Properties predicted by machine learning (not calculations)

compound	space group	theory	estimated band-gap energy [eV]
Nb2Zr2Ba2RbAgO12	P-4m2	ML-DD-RSH-CAM with spin-orbit coupling	4.07
Mg6B2N	P-3m1	ML-HSE06	0.00
RbFrB8O12F2	P321	ML-HSE06	7.56
CoZnTl2Br4Cl2	I-4	ML-HSE06	3.79
WMo2S2O15	P2221	ML-HSE06	3.61
HfCu3LiTe4	P-43m	ML-DD-r²SCANH with spin-orbit coupling	2.26
Sn3NiTa8O24	R3m	ML-HSE06	3.03
Cs2Se3	P-31c	ML-HSE06	1.82